Learned estimates of DFT results for known or invented materials (not calculations):

Task: estimate the ML-r2SCAN+rVV10 result for ReO(OH) in bilayer form (remark: this method failed a lab check).
Answer: W$_{sep}$ 0.75 J/m^2

Q: What does ML-r2SCAN+rVV10 give for TcTe$_{3}$ in bilayer form (remark: this method failed a lab check)?
A: The W$_{sep}$ is 0.40 J/m^2.